V(110) on W2B(101) (CuAl2 structure) by ML-r2SCAN+rVV10 (remark: this method failed a lab check) => W_sep 5.6 J/m²
Cu3Au(111) deposited on aluminum nitride (11−20) by ML-r2SCAN+rVV10 (remark: this method failed a lab check) => W_sep 1.7 J/m²
iron(110) deposited on Sr-terminated strontium hafnate (010) by ML-r2SCAN+rVV10 (remark: this method failed a lab check) => W_sep 1.2 J/m²
bismuth(0001) deposited on vanadium nitride (001) by ML-r2SCAN+rVV10 (remark: this method failed a lab check) => W_sep 0.6 J/m²